All results below come from a machine-learned surrogate that estimates what the named method would give; none is a calculation or measurement. Some random noise has been added.

The surrogate HSE06 number for the neutral-state binding energy of Ni occupying one Si site as a nearest neighbour of the Cr interstitial in 4H-SiC is 3.7 eV.
In the surrogate HSE06 description of one Ta atom in an interstitial position adjacent to Ti at a site normally held by W in bulk 2H-WSe2, the pair binding energy (neutral charge states, negative if unbound) is 1.8 eV.
The surrogate HSE06 prediction for the pairing energy (isolated neutral defects minus neutral pair, positive if bound) of the nearest-neighbour configuration of Au occupying one Cd site and Au on the Cd sublattice in zinc-blende CdTe is about 0.1 eV.
If you need the neutral-state binding energy for a pair of adjacent defects in zinc-blende ZnS comprising N occupying one S site and one Nb atom in an interstitial position, surrogate HSE06 gives about 4.22 eV.
When SiC (F-43m) with an interstitial Co atom sitting right next to the Mn interstitial is treated with surrogate HSE06, the defect-pair binding energy (all species neutral, positive for attraction) is 2.33 eV.
Result for the nearest-neighbour pair of a single Ru adatom and Ga occupying one Te site in monolayer MoTe2, surrogate HSE06 level, neutral-pair binding energy: 1.1 eV.
The value we adopt for the surrogate HSE06 neutral binding energy (referenced to the two isolated neutral defects, positive if pairing is favoured) of a pair of adjacent defects in zinc-blende GaAs comprising a single Zr atom replacing Ga and the Ge_Ga substitutional defect is about 0.20 eV.
In the case of Si3N4 (P63/m) containing Al on the Si sublattice and substitutional S on the N site as nearest neighbours, the binding energy (neutral pair relative to its separate neutral parts, positive if bound) from surrogate HSE06 is about 5.5 eV.
Surrogate HSE06 | the nearest-neighbour pair of a single Ag atom replacing B and interstitial Ni in zinc-blende BAs | complex binding energy (sum of the two neutral formation energies minus that of the neutral pair) | 2.2 eV
